Machine-learning estimates, not calculations

## HfO2 (Pca21), Mg substitutional on Hf neighboring a vanadium interstitial
estimated DFT-HSE06 results
remark: shallow levels aren't counted
(3−/4−) thermodynamic transition level above the valence band edge: 5.85 eV